Estimated by a model fitted to DFT

When interstitial Na beside a F atom occupying an O site in θ-Al2O3 [C2/m] is calculated with ML-predicted HSE06 (remark: shallow levels aren't counted), the ε(+2/0) referenced to the valence band edge is 5.11 eV.